Estimated by a model fitted to DFT

ML-estimated r2SCAN+rVV10 run on AgCu₂PS₄ (010) deposited on Cu₃PSe₄ (010) finished: work of separation = 0.76 J m⁻²
ML-estimated r2SCAN+rVV10 run on CaI₂ (0001) deposited on cubic ZnS (111)A finished: work of separation = 0.17 J m⁻²
ML-estimated r2SCAN+rVV10 run on CoAl (110) deposited on Cr (100) finished: work of separation = 3.58 J m⁻²
ML-estimated r2SCAN+rVV10 run on Ag (100) deposited on Rb₂Se₃ (010) (remark: this method failed a lab check: work of separation) finished: work of separation = 0.52 J m⁻²
ML-estimated r2SCAN+rVV10 run on P63/mmc Zr(10-10) on I-42d CuAlSe2(101) (remark: this method failed a lab check: work of separation) finished: work of separation = 2.27 J m⁻²
ML-estimated r2SCAN+rVV10 run on Ge (111) deposited on PrBr₃ (10-10) finished: work of separation = 0.36 J m⁻²
ML-estimated r2SCAN+rVV10 run on P4/mcc NbTe4(100) on I222 Ag2BaSnS4(001) (remark: this method failed a lab check: work of separation) finished: work of separation = 0.44 J m⁻²
ML-estimated r2SCAN+rVV10 run on P4/mmm Sr2Nb5O9(001) on I-42d CdSiAs2(110) (remark: this method failed a lab check: work of separation) finished: work of separation = 1.08 J m⁻²
ML-estimated r2SCAN+rVV10 run on Pt₂B (10-10) deposited on ZrTe₂ (0001) finished: work of separation = 0.9 J m⁻²
ML-estimated r2SCAN+rVV10 run on YGe₃ (010) deposited on TiCoSb (110) (remark: this method failed a lab check: work of separation) finished: work of separation = 2.62 J m⁻²
ML-estimated r2SCAN+rVV10 run on TiO2-terminated SrTiO₃ (001) (cubic perovskite type)/Cr (110) interface (remark: this method failed a lab check: a work of adhesion's change between two substrates) finished: work of separation = 2.2 J m⁻²
ML-estimated r2SCAN+rVV10 run on Co₂AlSi₂ (0001) deposited on CuSe₂ (010) finished: work of separation = 1.13 J m⁻²
ML-estimated r2SCAN+rVV10 run on Pmmn Ag3Sn(100) on Fm-3m Cu(110) finished: work of separation = 2.43 J m⁻²
ML-estimated r2SCAN+rVV10 run on RuB₂ (100) deposited on Hf₅Si₃ (0001) finished: work of separation = 3.95 J m⁻²
ML-estimated r2SCAN+rVV10 run on Bi₂Ir₂O₇ (110) deposited on PrHg (110) finished: work of separation = 3.65 J m⁻²
ML-estimated r2SCAN+rVV10 run on HfN (100) deposited on BaAgP (10-10) (remark: this method failed a lab check: work of separation) finished: work of separation = 1 J m⁻²